Estimates, from a fitted model

# ML-estimated total thermal conductivity [W/(cm K)]; ML-estimated formation enthalpy [eV per atom]; ML-estimated Young's modulus [GPa]; ML-estimated volume per atom [Å³]; ML-estimated Debye temperature [K]
EuCuSi, 0.095 -0.55 90 21 269
AgRbI₂, 0.00329 -1.01 16 39 106
BaSrBiS3F, 0.0078 -2.03 61 25 231
bromine monofluoride, 0.0132 -0.58 15 22 144
Zn₀.₉₆Be₀.₀₄S, 0.097 -1.06 90 19.5 350
silver arsenide, 0.209 0.03 65 17.7 195
Se₉Fe₄, 0.0452 -0.35 200 17.0 413
AlPtFe2, 0.273 -0.45 170 13.2 321
Mn3ZnGeAs4, 0.0366 -0.28 78 21 285
Tb(BiTe₂)₃, 0.0097 -0.50 49 33 165
Ge₀.₂₉Sn₀.₇₁Te, 0.0107 -0.30 43 31 181
SrMgGeO4, 0.0273 -2.80 110 14.2 451
In₇S₁₀, 0.0245 -0.74 56 23 240
HgSnAs₂, 0.0286 -0.03 62 28 202
Mg2Ge0.73Si0.27, 0.0390 -0.33 110 22 497
Tl3Zr2Br9Cl8, 0.0050 -1.27 17 32 124
KAg₅Te₃, 0.00210 -0.33 30 26 137
HfH2WO6, 0.0255 -2.30 90 11.6 324
Zn0.79Mg0.21Se, 0.0452 -0.99 67 23 266
Cd₂Si, 0.074 0.02 80 22 273
K3InH6 (space group Fd-3), 0.0170 -0.21 26 17.6 263
Se₀.₀₅Te₀.₉₅, 0.0130 -0.02 41 33 152
ScGeTe₃ (space group R-3), 0.0160 -0.74 44 30 190
Gd₅H₉O₁₂, 0.0285 -2.41 100 9.9 387